In4TiO8 (space group C2/m, no. 12), Sn-on-In substitution (Sn_In) by ML-HSE (remark: further charges may be stable) -> (0/+) CTL above the VBM 3.32 eV